| crystal | symmetry | theory | bulk modulus [GPa] |
|---|---|---|---|
| Ac4AsTe3 | C2/m | ML-r2SCAN meta-GGA | 56 |
| Ir2InGa | P4/mmm | ML-r2SCAN meta-GGA | 217 |
| Ti2MoGeC | Cmcm | ML-DFT (PBEsol) | 198 |
| ZrMn3Be2Ru4 | R-3m | ML-r2SCAN+rVV10 | 178 |
| La10CoSb2N3 | R3 | ML-r2SCAN+rVV10 | 57 |
| LiZnGaSi3AsSe | R-3m | ML-r2SCAN meta-GGA | 64 |
| HfSiO | Cmcm | ML-r2SCAN meta-GGA | 165 |
| Y4Al4O11 | Pmm2 | ML-r2SCAN meta-GGA | 188 |